Machine-learning estimates, not calculations

Calculations on L12 ThRh3 (110) on α-Pt2Si (112) with estimated r2SCAN+rVV10 yield a work of separation of 4.4 J/m².
Calculations on anti-ThCr2Si2-type Gd2BiO2 (001) on orthorhombic CaZrO3 (001) with estimated r2SCAN+rVV10 (remark: this method failed a lab check: work of separation) yield a work of separation of 1.5 J/m².
Calculations on F-43m GaP(110) on P-3m1 ZrSe2(0001) with estimated r2SCAN+rVV10 yield a work of separation of 0.2 J/m².
With estimated r2SCAN+rVV10, we obtain for cubic NiAl (110) on tetragonal Zr3Te (101) a work of separation of 2.3 J/m².
With estimated r2SCAN+rVV10, we obtain for I4/mcm Co2B(101) on C2/c BiVO4(11-1) (remark: this method failed a lab check: work of separation) a work of separation of 1.3 J/m².
Calculations on Tl(0001) on TiSi(210) (FeB structure) with estimated r2SCAN+rVV10 (remark: this method has passed no lab check, and failed one on pairs that react) yield a work of separation of 1.2 J/m².
With estimated r2SCAN+rVV10, we obtain for orthorhombic RuAs2 (001) on rhombohedral SrCN2 (11-20) a work of separation of 1 J/m².
With estimated r2SCAN+rVV10, we obtain for cubic SrTiO3 (110) on cubic GaP (100) a work of separation of 0.7 J/m².
Calculations on β-Mo2N (001) on cubic Sc3InN (100) with estimated r2SCAN+rVV10 yield a work of separation of 4.7 J/m².
With estimated r2SCAN+rVV10, we obtain for P-6m2 MoP(10-10) on P3121 Te(10-10) (remark: this method failed a lab check: work of separation) a work of separation of 0.6 J/m².
Calculations on Fm-3m Au(100) on P4/nmm ZrS(001) with estimated r2SCAN+rVV10 yield a work of separation of 1.1 J/m².
Calculations on Cmcm ZrSi2(021) on Pm-3m YbHg(110) with estimated r2SCAN+rVV10 yield a work of separation of 2.1 J/m².